Surrogate-model predictions

- HfZrO4 in Pc, Ca on Hf's site next to Si on Hf's site, an ordered alloy: estimated HSE06 pair binding energy (positive means attraction) for (Ca_Hf-Si_Hf)^4- from Ca_Hf^2- + Si_Hf^2- -0.25 eV
- monoclinic hafnium oxide in No. 14, complex formed by carbon substituting for hafnium and sulfur substituting for oxygen: ML-estimated HSE06 (remark: shallow levels aren't counted) ε(2+/0) − Ev 2.24 eV
- hexagonal boron nitride, complex formed by strontium substituting for boron and a nitrogen vacancy: ML-estimated HSE06 (remark: shallow levels aren't counted) acceptor ionization energy (0/1-) 3.84 eV
- monoclinic zirconia in No. 14, complex formed by fluorine substituting for oxygen and the manganese interstitial: ML-predicted HSE06 pair binding energy (positive means attraction) for neutral pair from neutral constituents 0.91 eV
- 2H-WS2 in P63/mmc, Ni on W's site next to Re on W's site: estimated HSE06 pair binding energy (positive means attraction) for neutral pair from neutral constituents 1.08 eV
- AlN (aluminum nitride), complex formed by magnesium substituting for aluminum and the manganese interstitial: ML-predicted HSE06 (remark: shallow levels aren't counted) ε(1+/0) − Ev 2.67 eV
- SiC in F-43m, N migration by the interstitial mechanism, 3C, charge -1: ML-predicted r2SCAN migration barrier 2.1 eV
- cubic calcium fluoride, complex formed by phosphorus substituting for fluorine and silicon substituting for fluorine: ML-estimated HSE06 (remark: shallow levels aren't counted) ε(2-/3-) − Ev 7.22 eV